Surrogate-model predictions

ML-r2SCAN+rVV10 run on Pmc21 ScAlN2(100) [wurtzite (11-20)] on F-43m BeS(110) finished: work of separation = 0.75 J/m²
ML-r2SCAN+rVV10 run on C2/c GdNbO4(110) on R-3m KErTe2(10-14) finished: work of separation = 0.79 J/m²
ML-r2SCAN+rVV10 run on Sb (0001) on BaO (100) (remark: this method failed a lab check: work of separation) finished: work of separation = 0.36 J/m²
ML-r2SCAN+rVV10 run on Cmcm Pd3S(111) on P6/mmm La10Si8O3(10-10) finished: work of separation = 3.31 J/m²
ML-r2SCAN+rVV10 run on TiSi2 (111) (Fddd) on SiTe2 (01-11) finished: work of separation = 1.14 J/m²
ML-r2SCAN+rVV10 run on ZrB2 (10-11) on Pd3S (110) finished: work of separation = 3.59 J/m²
ML-r2SCAN+rVV10 run on AgMg(110) on LiAlO2(100) (γ-LiAlO2 structure) (remark: this method failed a lab check: a work of adhesion's change between two substrates) finished: work of separation = 0.47 J/m²
ML-r2SCAN+rVV10 run on Pm-3n Mo3Si(100) on R-3c AlF3(10-14) (remark: this method failed a lab check: work of separation) finished: work of separation = 0.69 J/m²
ML-r2SCAN+rVV10 run on bcc W (111) on TbHg (111) finished: work of separation = 3.55 J/m²
ML-r2SCAN+rVV10 run on I-4 Ni3P(101) on Pm-3m LaSn3(110) finished: work of separation = 2.18 J/m²
ML-r2SCAN+rVV10 run on rhombohedral Ga2O3 (01-12) on triclinic HfZrO4 (001) [baddeleyite (001)] finished: work of separation = 2.54 J/m²
ML-r2SCAN+rVV10 run on Au (111) on ThRh3 (111) finished: work of separation = 3.17 J/m²
ML-r2SCAN+rVV10 run on C2/c V2Se9(110) on R-3 CaSnO3(01-12) finished: work of separation = 0.83 J/m²
ML-r2SCAN+rVV10 run on AlB2 (10-12) on Ta2C (10-10) finished: work of separation = 4.73 J/m²
ML-r2SCAN+rVV10 run on MgB4 (001) on GeS (100) finished: work of separation = 1.3 J/m²
ML-r2SCAN+rVV10 run on F-43m GaAs(100) on P4/nmm PrOCl(001) finished: work of separation = 0.55 J/m²
ML-r2SCAN+rVV10 run on Pm-3m TmAu(100) on P21/m TiS3(001) (remark: this method failed a lab check: work of separation) finished: work of separation = 2.98 J/m²
ML-r2SCAN+rVV10 run on Be (0001) on CoSn (0001) finished: work of separation = 3.86 J/m²
ML-r2SCAN+rVV10 run on P63/mmc GaS(0001) on P6/mmm Li3N(10-10) finished: work of separation = 0.37 J/m²
ML-r2SCAN+rVV10 run on hexagonal MoS2 (0001) on Li2S (110) finished: work of separation = 0.27 J/m²
ML-r2SCAN+rVV10 run on Ti (0001) in contact with Mo2N (101) (remark: this method has passed no lab check, and failed one on pairs that react) finished: work of separation = 5.63 J/m²
ML-r2SCAN+rVV10 run on P63/mmc Co(0001) on Fm-3m SnTe(100) (remark: this method failed a lab check: work of separation) finished: work of separation = 2.01 J/m²
ML-r2SCAN+rVV10 run on Nb3Au (110) on Pd2B (101) finished: work of separation = 4.09 J/m²
ML-r2SCAN+rVV10 run on Ca2Si (001) on RbYS2 (11-20) finished: work of separation = 0.74 J/m²
ML-r2SCAN+rVV10 run on P-6m2 WN(10-12) on P63/mmc Hf2S(0001) finished: work of separation = 4.62 J/m²
ML-r2SCAN+rVV10 run on PbF2 (111) on hexagonal CdSe (0001)B finished: work of separation = 0.59 J/m²
ML-r2SCAN+rVV10 run on R-3 NiTiO3(0001) on F-43m ScNiBi(110) finished: work of separation = 1.71 J/m²
ML-r2SCAN+rVV10 run on Fd-3m SrPd2(100) on Fm-3m Pt(111) finished: work of separation = 2.99 J/m²
ML-r2SCAN+rVV10 run on VB (010) on LaCuO2 (01-12) (remark: this method failed a lab check: work of separation) finished: work of separation = 2.52 J/m²
ML-r2SCAN+rVV10 run on ZrRh3 (111) on hexagonal MoTe2 (0001) (remark: this method failed a lab check: work of separation) finished: work of separation = 1.66 J/m²
ML-r2SCAN+rVV10 run on Cu (100) on Zr5Te4 (110) finished: work of separation = 1.67 J/m²
ML-r2SCAN+rVV10 run on MnS (100) on Ar (110) finished: work of separation = 0.16 J/m²